Machine-learning estimates for materials that may not exist:

When PbGeF4 [P4/nmm] is calculated with ML-r²SCAN+rVV10 and r²SCAN, the effective longitudinal optical phonon frequency is 38 meV.
We ran ML-DFT (r2SCAN) on SrInAlS4 [Cmcm] and found that its effective longitudinal optical phonon frequency is 30 meV.
We ran ML-DFT (r2SCAN) on Al4CO4 [Cmc21] and found that its effective longitudinal optical phonon frequency is 93 meV.
We ran ML-DFT (r2SCAN) on AcBe2TaN4 [Pmn21] and found that its effective longitudinal optical phonon frequency is 65 meV.
We ran ML-DFT (r2SCAN) on ScSbO4 [P21/c] and found that its effective longitudinal optical phonon frequency is 80 meV.
We ran ML-r²SCAN+rVV10 and r²SCAN on NaLaS2 [R-3m] and found that its effective longitudinal optical phonon frequency is 37 meV.
We ran ML-DFT (r2SCAN) on Li14As2O3N6 [P-3] and found that its effective longitudinal optical phonon frequency is 83 meV.
When NaCeTe2 [R-3m] is calculated with ML-DFT (r2SCAN), the effective longitudinal optical phonon frequency is 20 meV.
We ran ML-DFT (r2SCAN) on NaInW2S8 [P-3m1] and found that its effective longitudinal optical phonon frequency is 27 meV.
When Ga2SbP [P-4m2] is calculated with ML-DFT (r2SCAN), the effective longitudinal optical phonon frequency is 37 meV.
We ran ML-r²SCAN+rVV10 and r²SCAN on KMn2Br5 [I4/mcm] and found that its effective longitudinal optical phonon frequency is 19 meV.
We ran ML-r²SCAN+rVV10 and r²SCAN on ZnInGaSe4 [I-4] and found that its effective longitudinal optical phonon frequency is 27 meV.
When Cs2Sr2(SiO3)3 [I213] is calculated with ML-DFT (r2SCAN), the effective longitudinal optical phonon frequency is 42 meV.
We ran ML-r²SCAN+rVV10 and r²SCAN on Be2MgS3 [Imm2] and found that its effective longitudinal optical phonon frequency is 68 meV.
When LaMg2TaN4 [Pmn21] is calculated with ML-DFT (r2SCAN), the effective longitudinal optical phonon frequency is 66 meV.
When Sr4Zr3TiO12 [I4mm] is calculated with ML-DFT (r2SCAN), the effective longitudinal optical phonon frequency is 68 meV.